ML-r²SCAN gives Ba2H5K (Pnma, no. 62) a distance to the next conduction band of 0.05 eV.
ML-r²SCAN+rVV10 gives C16H18ClN3O2 (P-1) a distance to the next conduction band of 0.07 eV.
ML-r²SCAN+rVV10 predicts that Mg(NO3)2·2H2O (P21/c, no. 14) has a distance to the next conduction band of 0.01 eV.
ML-r²SCAN gives CsNa2O8Sr2Ta (P312, no. 149) a distance to the next conduction band of 0.49 eV.
ML-r²SCAN+rVV10 gives BaCa2Mg6Bi6 (C2/m) a distance to the next conduction band of 0.21 eV.
ML-r²SCAN+rVV10 gives Cs2F5SeTa (I4mm, no. 107) a distance to the next conduction band of 0.05 eV.
ML-r²SCAN predicts that Ag6O20Se4W3 (C2/c, no. 15) has a distance to the next conduction band of 0.00 eV.
ML-r²SCAN predicts that Ca2YNbO6 (C2/m) has a distance to the next conduction band of 0.29 eV.